# ML estimates for real and hypothetical materials

[ML-r2SCAN] monoclinic Sc2Si3Ag15F33 [C2]: hole effective mass m_p* = 18.0 mₑ
[ML-r²SCAN+rVV10] triclinic W7PdSe16 [P1]: hole effective mass m_p* = 1.18 mₑ
[ML-r²SCAN+rVV10] monoclinic NaS2USe4 [P2/m]: hole effective mass m_p* = 1.65 mₑ
[ML-r2SCAN] monoclinic Tl2TeS2 [Cc]: hole effective mass m_p* = 0.81 mₑ
[ML-r2SCAN] monoclinic SnMgAsP [Cc]: hole effective mass m_p* = 0.48 mₑ
[ML-r2SCAN] Bi2O(SeO4)2 [P-6c2]: hole effective mass m_p* = 3.4 mₑ
[ML-r²SCAN+rVV10] triclinic C13H17N7O [P-1]: hole effective mass m_p* = 9.5 mₑ
[ML-r²SCAN+rVV10] C16H12Br2 [R-3m]: hole effective mass m_p* = 3.4 mₑ
[ML-r²SCAN+U] monoclinic AlFeLi2O4 [Pc]: hole effective mass m_p* = 8.1 mₑ
[ML-r²SCAN+rVV10] monoclinic La12Rb2Te6Se3N8 [P21/c]: hole effective mass m_p* = 1.08 mₑ
[ML-r²SCAN+rVV10] monoclinic InBaRbP2 [C2/m]: hole effective mass m_p* = 1.23 mₑ
[ML-r²SCAN+rVV10] monoclinic C12H8CoCuBr8O4 [C2/c]: hole effective mass m_p* = 8.9 mₑ
[ML-r²SCAN+rVV10] tetragonal TcCdCs2Cl8 [P-4]: hole effective mass m_p* = 8.6 mₑ
[ML-r²SCAN+rVV10] monoclinic NbTaSr2K10P8 [Cc]: hole effective mass m_p* = 7.2 mₑ
[ML-r2SCAN] triclinic SnK4Sb2F14 [P-1]: hole effective mass m_p* = 12.8 mₑ
[ML-r²SCAN+rVV10] trigonal Ba3SeS2 [P-3m1]: hole effective mass m_p* = 1.04 mₑ
[ML-r²SCAN+rVV10] monoclinic K3Rb2CsCl6 [C2/m]: hole effective mass m_p* = 5.1 mₑ
[ML-r²SCAN+U] rhombohedral CdMn5Br6Cl6 [R-3m]: hole effective mass m_p* = 2.89 mₑ
[ML-r²SCAN+rVV10] orthorhombic Cs2GeSe3 [Cmce]: hole effective mass m_p* = 2.60 mₑ
[ML-r²SCAN+rVV10] monoclinic Ta3AlO9 [C2/c]: hole effective mass m_p* = 4.7 mₑ
[ML-r²SCAN+rVV10] monoclinic K3As2Te4 [P21/c]: hole effective mass m_p* = 2.02 mₑ
[ML-r2SCAN] orthorhombic In2BiHoO6 [Pmc21]: hole effective mass m_p* = 2.57 mₑ
[ML-r²SCAN+rVV10] monoclinic SnSiSe3 [P21/c]: hole effective mass m_p* = 0.82 mₑ
[ML-r²SCAN+rVV10] triclinic C14H16CdN10O8 [P-1]: hole effective mass m_p* = 12.1 mₑ